# A fitted model's guesses for possibly hypothetical materials

We ran ML-r2SCAN+rVV10 on amorphous B86Ti14 oxide (remark: a learned potential made the glass) and found that its Young's modulus is 38.3 GPa.
We ran ML-r2SCAN+rVV10 on S52Si31Sb17 glass (remark: a learned potential made the glass) and found that its Young's modulus is 17.8 GPa.
When amorphous Sn70Zn18Se12 oxide is calculated with ML-r2SCAN+rVV10 (remark: a learned potential made the glass), the Young's modulus is 113 GPa.
When SiO2-Ta2O5-MgO glass (molar ratio 65.1:16.3:18.6) is calculated with ML-r2SCAN+rVV10 (remark: a learned potential made the glass), the Young's modulus is 75 GPa.
We ran ML-r2SCAN on Fe54Cu24B16C6 glass (remark: a learned potential made the glass; the modulus is about 15% above a fully relaxed glass's) and found that its Young's modulus is 147 GPa.
We ran ML-r2SCAN+rVV10 on In2O3-Ga2O3-WO3 glass (molar ratio 55.8:21.2:23) (remark: a learned potential made the glass) and found that its Young's modulus is 98 GPa.
We ran ML-r2SCAN+rVV10 on amorphous P33Te59Se8 (remark: a learned potential made the glass) and found that its Young's modulus is 19.5 GPa.
We ran ML-r2SCAN+rVV10 on Si0.92Ba0.08O0.73N0.79 glass (remark: a learned potential made the glass) and found that its Young's modulus is 137 GPa.
We ran ML-r2SCAN on Ni63Fe22Zr9Al6 glass (remark: a learned potential made the glass; the modulus is about 15% above a fully relaxed glass's) and found that its Young's modulus is 127 GPa.
We ran ML-r2SCAN+rVV10 on TeO2-BaO glass (molar ratio 72:28) (remark: a learned potential made the glass) and found that its Young's modulus is 34.2 GPa.
When Si0.79B0.21O0.69N0.81 glass is calculated with ML-r2SCAN+rVV10 (remark: a learned potential made the glass), the Young's modulus is 151 GPa.
We ran ML-r2SCAN+rVV10 on amorphous La78Si22 oxynitride with 7% N (remark: a learned potential made the glass) and found that its Young's modulus is 79 GPa.
We ran ML-r2SCAN on Ti38W30B26Si6 glass (remark: a learned potential made the glass; the modulus is about 15% above a fully relaxed glass's) and found that its Young's modulus is 203 GPa.
When Al0.87Si0.13O0.92N0.43 glass is calculated with ML-r2SCAN+rVV10 (remark: a learned potential made the glass), the Young's modulus is 183 GPa.
We ran ML-r2SCAN+rVV10 on Si0.6Y0.21B0.19O1.31N0.33 glass (remark: a learned potential made the glass) and found that its Young's modulus is 90 GPa.
When Si0.6Al0.29Zr0.11O1.07N0.53 glass is calculated with ML-r2SCAN+rVV10 (remark: a learned potential made the glass), the Young's modulus is 141 GPa.
When Fe68B27Si5 glass is calculated with ML-r2SCAN (remark: a learned potential made the glass; the modulus is about 15% above a fully relaxed glass's), the Young's modulus is 197 GPa.
When amorphous As50Si5Te33S12 is calculated with ML-r2SCAN+rVV10 (remark: a learned potential made the glass), the Young's modulus is 20.2 GPa.
We ran ML-r2SCAN+rVV10 on Sb82S10Ge8 glass (remark: a learned potential made the glass) and found that its Young's modulus is 31.4 GPa.
We ran ML-r2SCAN+rVV10 on amorphous N65H35 at 2.654 g/cm³ (remark: a learned potential made the glass) and found that its Young's modulus is 322 GPa.
We ran ML-r2SCAN+rVV10 on Ba30C70 glass (2.933 g/cm3) (remark: a learned potential made the glass) and found that its Young's modulus is 120 GPa.
We ran ML-r2SCAN+rVV10 on HfO2-GeO2 glass (31 mol% GeO2, balance HfO2) (remark: a learned potential made the glass) and found that its Young's modulus is 121 GPa.
When Se61In27As12 glass is calculated with ML-r2SCAN+rVV10 (remark: a learned potential made the glass), the Young's modulus is 27.0 GPa.
When Ni62Fe25B13 glass is calculated with ML-r2SCAN (remark: a learned potential made the glass; the modulus is about 15% above a fully relaxed glass's), the Young's modulus is 134 GPa.